Neither calculated nor measured, every value below is a machine-learned model's estimate of what the named method would find. Some random noise has been added.

For the Au–Ti complex (Au_In–Ti_In) in CuAu-type In0.5Ga0.5As (chemically ordered alloy), the ML-HSE06 binding energy (positive if they attract) (between neutral defects) is 0.7 eV.
Question: For W on In's site next to interstitial Ti in zinc-blende InP (F-43m), what is the complex binding energy (neutral pair from neutral constituents, positive = bound) in ML-HSE06? Answer: 1.74 eV.
The ML-HSE06 binding energy (positive if they attract) (between neutral defects) for Na at the B position neighboring Co in an interstitial position (Na_B–Coᵢ) in boron nitride (F4̄3m) is 6.9 eV.
When the (P_Mo + Zr_Mo) complex in 2H-MoS2 (P63/mmc, no. 194) is treated with ML-HSE06, the complex binding energy for neutral pair from neutral constituents (isolated defects minus complex) is about 0.1 eV.
Question: For interstitial C next to interstitial Mo in anatase TiO2 (I41/amd), what is the E_b for neutral defects (positive means attraction) in ML-HSE06? Answer: 3.1 eV.
Estimated pairing energy (neutral pair from neutral constituents, positive = bound) for interstitial Cl next to a H substitutional on N (Cl_i–H_N) in BN (No. 216) (ML-HSE06): 9.1 eV.
At the ML-HSE06 level, the association energy (energy released on pairing) for neutral defects for the Sb-Se pair (Sb_{O}–Se_{O}) in HfZrO4 (Pc, no. 7, ordered alloy phase) is 0.9 eV.
The ML-HSE06 result for the binding energy (positive if they attract) (between neutral defects) of Cd on Mg's site next to Ge on Mg's site in MgO (Fm-3m) is 1.1 eV.
With exchange and correlation described by ML-HSE06, the binding energy E$_{b}$ (positive = bound) for neutral defects for Cr on Sr's site next to interstitial Au in tetragonal SrTiO3 (I4/mcm) is 5.27 eV.
If you need the binding energy (positive if they attract) (between neutral defects) for Se on O's site next to interstitial Ta in ceria (CeO2) (Fm-3m), ML-HSE06 gives -0.27 eV.
The value we adopt for the ML-HSE06 pair binding energy (neutral defects, positive means attraction) of Se on N's site next to interstitial Au in h-BN (P63/mmc) is about 3.6 eV.
The ML-HSE06 functional places the binding energy (positive if they attract) (between neutral defects) for a defect pair of Sc-site W and a Pd interstitial defect in cubic Sc₂O₃ (Ia-3) at 1.0 eV.
[ML-HSE06] The binding energy (positive if they attract) (between neutral defects) for O_i–Cu_i in zincblende boron nitride is 3.2 eV.
The ML-HSE06 number for the pairing energy for neutral defects (positive if bound) of a vacancy of La next to interstitial S in rhombohedral LaAlO3 (R-3c) is about 4.93 eV.
The binding energy E_b for neutral defects (positive means attraction) for an interstitial F atom adjacent to a Cr-for-Sc substitution in C-type scandium(III) oxide, according to ML-HSE06, is 1.58 eV.
With the ML-HSE06 functional, the Eb (positive means attraction) for neutral defects for interstitial Au next to interstitial Nb in CuAu-I ordered InGaAs2 (P-4m2, an ordered alloy) works out to 0.7 eV.
Evaluating the pair binding energy (neutral pair from neutral constituents, positive means attraction) for the ($\mathrm{F_{i}}$ + $\mathrm{Ag_{Sn}}$) complex in tetragonal tin monoxide with ML-HSE06 gives 0.9 eV.
